Estimates, from a fitted model

For each compound: ML-estimated E_g [electron volts]; ML-estimated volume per atom [Å³]; ML-estimated dielectric constant; ML-estimated formation enthalpy [eV/at.]; ML-estimated bulk modulus [GPa]
As5Na3P6Se21, 2.0 25.9 12.4 -0.34 19.6
Ima2 SSiTe, 2.2 29.3 7.1 -0.47 15.1
AlS3Sr, 3.6 23.6 10.7 -1.8 43.0
HgH3C3BrN3O3, 3.8 13.26 6.3 -0.46 15.4
ZrNi0.9Rh0.1Sn, 0.49 19.06 25.7 -0.76 124
Rb2AgBiCl6, 2.7 30.5 11.8 -1.5 26.8
Sr3Ga2Ag6Ge4Te13, 0.8 29.1 16.7 -0.52 33.1
BaCa2Sb2, 1.7 38.0 13.1 -1.2 30.4
Cu0.8K1.2HgSnO4, 2.1 16.47 9.5 -1.3 69
Hf0.3Ti0.7S2, 0.9 20.1 84 -1.5 42.8
ClH2O5Tb, 6.3 11.74 7.7 -1.4 47.9
AgAlOS, 2.9 16.32 10.0 -1.6 74
PbHf0.1Ti0.9O3, 3.7 12.98 118 -2.5 76
Ga1.6Cu0.18S2.82, 2.6 21.3 9.1 -0.9 48.3
SiIO4, 4.1 14.31 6.9 -1.7 38.4
P63/m Br3Nd3O6W, 3.3 16.57 18.0 -3.0 93